These calculated values have been blurred a little, so none is exact.

Evaluating the GB segregation energy E<sub>seg</sub> per defect for the Mo Σ5(310) grain boundary with substitutional C at the tight site with approximate LDA (VASP, on a learned potential's structure, mesh ang: 32) gives about -2.9 eV.
For a (10-14) grain boundary in Ru with C in hole 1, approximate LDA (Quantum ESPRESSO, on a learned potential's structure) gives the GB segregation energy E<sub>seg</sub> per defect as -1.42 eV.
Within approximate r²SCAN, the GB segregation energy E<sub>seg</sub> per defect for a Σ3 twist (110) grain boundary in Mo with O in hole 2 comes to about -1.77 eV.
Estimated GB segregation energy E<sub>seg</sub> per defect for a Σ17(410) grain boundary in Cu with O for its roomy atom (approximate r²SCAN): -1.22 eV.
Property: GB segregation energy E<sub>seg</sub> per defect; system: the Cu Σ9(221) GB with interstitial C (sites 1 and 3) and substitutional O (large-volume site) and S (small-volume site); approximate r2SCAN (Ansatz, on a learned potential's structure, coarse mesh) value: -0.61 eV.
Property: GB segregation energy E<sub>seg</sub> per defect; system: the Mo Σ5(310) GB with C_i (site 1) + O_i (site 2) + C_Mo (tight site); approximate r2SCAN (Ansatz, on a learned potential's structure, mesh ang: 32) value: about -2.0 eV.
Here the GB segregation energy E<sub>seg</sub> per defect for the Ru (20-23) grain boundary (structure 2) with S at interstitial site 1 is given by approximate r²SCAN as about -2.69 eV.
[approximate r2SCAN (VASP, on a learned potential's structure, coarse mesh)] The GB segregation energy E<sub>seg</sub> per defect for a (20-23) grain boundary in Ru with its tight atom taken out is about -2.58 eV.
With exchange and correlation described by approximate r2SCAN (Ansatz, on a learned potential's structure, mesh ang: 32), the GB segregation energy E<sub>seg</sub> per defect for a Σ9(221) grain boundary in Cu with C in hole 1 and C in hole 3 and O for its roomy atom is about -1.20 eV.
Modelling a Σ11(113) grain boundary in Ir with substitutional S at the loose site with approximate r2SCAN (VASP, on a learned potential's structure, mesh ang: 32), one finds that the GB segregation energy E<sub>seg</sub> per defect is about -1.3 eV.
Note on a Σ = 7 (123) CSL boundary in iridium decorated with P in interstice 2 and C in interstice 3: GB segregation energy E<sub>seg</sub> per defect with approximate LDA (VASP, on a learned potential's structure, grain ang: 13, mesh ang: 32, relaxed ang: 9) is -0.9 eV.
Approximate r2SCAN (Ansatz, on a learned potential's structure, mesh ang: 32) GB segregation energy E<sub>seg</sub> per defect for the C-segregated Σ11(332) GB of Rh (2× cell, interstitial position 1): about -0.3 eV.
The value we adopt for the approximate r2SCAN (Ansatz, on a learned potential's structure, mesh ang: 32) GB segregation energy E<sub>seg</sub> per defect of the O-doped Mo Σ17(530) grain boundary (interstitial site 2) is about -2.60 eV.
For a system consisting of Cu Σ3(111) GB (variant 2) + C_i (site 1, 6× cell), the approximate r²SCAN GB segregation energy E<sub>seg</sub> per defect is about -0.29 eV.
